ML-r²SCAN gives Mn₆Rh₃Sc₂Sn₂ [P-42m, tetragonal] a plasma frequency of 2.08 eV.
ML-r²SCAN gives TaV2Ir [P42/mmc] a plasma frequency of 3.79 eV.
ML-r²SCAN predicts that Mg₁₅Zr [P-6m2, hexagonal] has a plasma frequency of 3.83 eV.
ML-r²SCAN gives La6ZnIn [I4/mmm] a plasma frequency of 2.64 eV.
ML-r²SCAN gives C₃Co₄Ge₁₀Y₃ [I-43m, cubic] a plasma frequency of 1.79 eV.
ML-r²SCAN predicts that Co₂FeNi [Fm-3m, cubic] has a plasma frequency of 7.23 eV.
ML-r²SCAN gives Ba2MgAu4Ga3 [P-4m2] a plasma frequency of 4.10 eV.
ML-r²SCAN gives CoIr₅Sn₆ [Immm, orthorhombic] a plasma frequency of 3.95 eV.
ML-r²SCAN predicts that PdHFe4 [F-43m] has a plasma frequency of 4.86 eV.
ML-r²SCAN+rVV10 predicts that BiInO2 [P31m] has a plasma frequency of 4.73 eV.
ML-r²SCAN predicts that AuLa₃Pd₈ [R3m, rhombohedral] has a plasma frequency of 2.47 eV.
ML-r²SCAN predicts that Ba3PtO6 [R-3] has a plasma frequency of 0.61 eV.
ML-r²SCAN gives AsBaGaRh₂ [P4/nmm, tetragonal] a plasma frequency of 3.55 eV.
ML-r²SCAN gives AgIn₆Sc₅ [Immm, orthorhombic] a plasma frequency of 3.32 eV.
ML-r²SCAN predicts that Au₄Ge₃Sr₂Tl [P-4m2, tetragonal] has a plasma frequency of 4.82 eV.
ML-r²SCAN+rVV10 gives Ag₃SnTe₄ [I-42m, tetragonal] a plasma frequency of 2.71 eV.